Task: estimate the ML-HSE06 result for SnGeSb4Te4S4 [C2/c].
Answer: estimated energy band gap 0.56 eV

Q: What does ML-HSE06 give for the thulium zirconium iridium oxide Tm4ZrIrO10 [Cmcm] (remark: 4f levels left out)?
A: The estimated energy band gap is 1.71 eV.

Task: estimate the ML-HSE06 result for the cesium magnesium vanadium fluoride Cs2MgV3F12 [C2/m].
Answer: estimated energy band gap 0.00 eV

Task: estimate the ML-HSE06 result for Pa3NbN6F2 [C2/m].
Answer: estimated energy band gap 2.50 eV

Task: estimate the ML-HSE06 result for stage-1 CsC8.
Answer: estimated energy band gap 0.00 eV

Q: What does ML-HSE06+D3 give for the indium rhodium selenide InRh2Se4 [R-3m]?
A: The estimated energy band gap is 0.00 eV.

Task: estimate the ML-HSE06 result for the barium gallium nitride Ba3GaN3 [P6_3/m].
Answer: estimated energy band gap 1.02 eV

Task: estimate the ML-HSE06 result for C8H12FNO4S [P-1].
Answer: estimated energy band gap 5.08 eV

Task: estimate the ML-DD-RSH-CAM with spin-orbit coupling result for Cs8NaLuSc3Ag3Cl24 [P1].
Answer: estimated energy band gap 6.43 eV

Task: estimate the ML-GW (G₀W₀@HSE06) result for the strontium vanadium oxide SrV2O6 [I4mm].
Answer: estimated energy band gap 3.98 eV

Q: What does ML-HSE06 give for the rubidium magnesium vanadium oxide Rb2MgV2O7 [P2_1/c]?
A: The estimated energy band gap is 5.11 eV.

Task: estimate the ML-evGW0 result for Na3GaCuP4O14 [P-1].
Answer: estimated energy band gap 5.38 eV